Machine-learning estimates for known or invented materials (not simulated directly):

With ML-r2SCAN+rVV10 with HSE06 band edges, we obtain for SnSe2 monolayer on a MoSi2(110) electrode (remark: this method failed a lab check) a barrier height ΦBn of 0.10 eV.

With ML-HSE06, we obtain for lithium zinc gallium oxide (LiZn2GaO4) (I-42m) a predicted band gap of 3.56 eV.